| crystal | symmetry | case | functional | enthalpy of solution from the pure element [eV] |
|---|---|---|---|---|
| Zr | P6/mmm | dilute Mo solute | ML-r2SCAN meta-GGA | 1.1 |
| Sn | I41/amd | dilute Bi solute | ML-r2SCAN meta-GGA | 0.2 |
| face-centered cubic Rh | - | dilute limit of Bi doping | ML-r2SCAN meta-GGA | 1.0 |
| rhombohedral Bi | #166 | dilute limit of Se doping | ML-r2SCAN+rVV10 | -0.1 |